PdSn–β-Ga₂O₃ (001) interface
functional: ML-r²SCAN with HSE06 band edges
remark: this method failed a lab check
p-type barrier height: 3.20 eV

Mo₂C–InP (110) interface
functional: ML-r²SCAN with HSE06 band edges
remark: this method failed a lab check
p-type barrier height: 1.10 eV

LaPd₅–ZnSe (001) interface
functional: ML-r²SCAN with HSE06 band edges
remark: this method failed a lab check
p-type barrier height: 1.41 eV

Ta–6H-SiC (0001) interface
functional: ML-r²SCAN with HSE06 band edges
remark: this method failed a lab check
p-type barrier height: 2.29 eV

TaPd3 on diamond(110)
functional: ML-r²SCAN with HSE06 band edges
remark: this method failed a lab check
p-type barrier height: 1.05 eV

Rh₂Si–4H-SiC (0001) interface
functional: ML-r²SCAN with HSE06 band edges
remark: this method failed a lab check
p-type barrier height: 1.64 eV

ScIn₃–In₂AsP (001) interface
functional: ML-r²SCAN with HSE06 band edges
remark: this method failed a lab check
p-type barrier height: 1.12 eV

V₃Pd–β-Ga₂O₃ (001) interface
functional: ML-r²SCAN with HSE06 band edges
remark: this method failed a lab check
p-type barrier height: 4.20 eV

Ta₂Ni–ZnTe (110) interface
functional: ML-r²SCAN with HSE06 band edges
remark: this method failed a lab check
p-type barrier height: 0.95 eV

RhO₂–O-terminated diamond (111) interface
functional: ML-r²SCAN with HSE06 band edges
remark: this method failed a lab check
p-type barrier height: 1.60 eV

Pd₅In₃–Ge (111) interface
functional: ML-r²SCAN with HSE06 band edges
remark: this method failed a lab check
p-type barrier height: 0.01 eV

SrGe on diamond(001)
functional: ML-r²SCAN with HSE06 band edges
remark: this method failed a lab check
p-type barrier height: 1.20 eV

YSe–3C-SiC (110) interface
functional: ML-r²SCAN with HSE06 band edges
remark: this method failed a lab check
p-type barrier height: 1.41 eV

LuB₂–AlAs (001) interface
functional: ML-r²SCAN with HSE06 band edges
remark: this method failed a lab check
p-type barrier height: 1.34 eV

Zr2Ga on Si(110)
functional: ML-r²SCAN with HSE06 band edges
remark: this method failed a lab check
p-type barrier height: 0.79 eV

Sc₅Sn₃–InAs (100) interface
functional: ML-r²SCAN with HSE06 band edges
remark: this method failed a lab check
p-type barrier height: 0.80 eV